Estimates from a network trained on simulations for materials that may not exist.

crystal & space group & functional & remark & predicted E_gap [eV] \\
\hline
BiInTiSe5 & No. 11 & ML-r2SCAN+rVV10 & - & 0.43 \\
La2Cu & No. 62 & ML-r2SCAN & - & 0.00 \\
Zr2SiO6 & No. 5 & ML-r2SCAN & - & 4.55 \\
Ba2SiPd2Pt4 & No. 129 & ML-r2SCAN & - & 0.00 \\
Cu24V7Ge & No. 44 & ML-r2SCAN & - & 0.00 \\
MgZnCr4O8 & No. 216 & ML-r2SCAN & - & 2.68 \\
MgMnV4Se10 & P21/m & ML-r2SCAN & - & 0.00 \\
Sn4Se4Br & No. 164 & ML-r2SCAN+rVV10 & - & 0.00 \\
Tm2S3 (thulium sesquisulfide) & No. 71 & ML-r2SCAN+rVV10 & 4f levels left out & 1.96 \\
Mn9Sn3O2 & No. 164 & ML-r2SCAN & - & 0.00 \\
Tc4Os3Al & P2/c & ML-r2SCAN & - & 0.00 \\
Zr4BN & R-3m & ML-r2SCAN & - & 0.00 \\
Mn3ZnAl & No. 63 & ML-r2SCAN & - & 0.00 \\
TiPt3Zn & C2/c & ML-r2SCAN & - & 0.00 \\
Ba6CSe4N & No. 70 & ML-r2SCAN+rVV10 & - & 1.44 \\
PbBe4Hf4Te4 & No. 12 & ML-PBEsol & - & 0.00 \\